Estimates, from a fitted model

compound | ML-estimated formation enthalpy per atom [eV/atom]
La3Tc2I3O10: -2.4
HfAl0.5Zn2.5: -0.35
orthorhombic SmBiO3 (Pnma, no. 62): -2.5
CaPAs2: -0.63
CuNbP3: -0.50
Cd2N6: 0.53
TcI4: -0.24
TbNO4: -1.8
BiSe0.9IO0.1: -0.39
AlS2: -1.1
Zr5Ru3: -0.50
Tb2AgBr7: -1.8
Rb2CdPtBr6: -1.2
Ti3N2: -1.6
Sn3P2: -0.14
Li4B3P3H6O14: -2.1
HgH2: 0.26
Ni4IrPt: -0.07
cubic CsSbO3 (Pm-3m, no. 221): -1.8
La2Mn2O7: -2.9
Cr6In3Co9Rh2: -0.04
Cu0.3Pd0.7: -0.08
MnZnMoO6: -1.9
Na2NiP2O7: -2.4
Na2ZrP2Se2O10: -2.2
SrLiF3: -3.8
CuCrC2: 0.23
BiO0.33Se0.67I: -0.55
Fe2Ge7: -0.03
LuSbO4: -2.7
HoTe0.099Se0.891O0.006: -2.0
Tm3N4: -1.7